According to ML-HSE06, TbGeO3Cl (space group C2/m) (remark: 4f levels left out) has a predicted E_gap of 5.86 eV.